Estimates, from a fitted model

For each compound: ML-estimated direct gap [eV]; ML-estimated Debye temperature [K]; ML-estimated average volume per atom [Å³]; ML-estimated melting point T_m [K]; ML-estimated enthalpy of formation from the elements [eV/atom]
CaYbCuSe3 = 1.44 213 23 1457 -1.6
Ge0.2C0.8 = 4.96 1195 8.1 2071 0.24
CsPb0.77Sn0.23I3 = 1.68 111 46 793 -1.1
Al2NiSe4 (P-3m1) = 1.42 229 22 1395 -0.9
In1.72As0.26S2.95Pd0.05 = 2.51 239 23 1152 -0.62
AlTlS2 (C2/c) = 2.49 186 25 1095 -1.0
CsErSiSe4 = 2.89 166 30 1333 -1.4
Rb2ZnI4 = 4.15 103 44 705 -1.3
RbHgBr3 = 2.93 127 35 611 -1.2
Zn2GaAgS4 = 3.02 302 20 1466 -0.8
Pr2Br3 = 1.03 173 33 1197 -1.9
MnMoO8Zr2 = 2.28 455 11.9 1749 -2.9
CuS3SrY = 2.69 304 22 1567 -1.9
GeS0.8Se0.2 = 1.49 260 21 874 -0.34
Cs3La2Br9 = 5.12 136 38 1007 -2.3
Na2Tb0.6Gd0.4I5 = 3.37 131 39 828 -1.5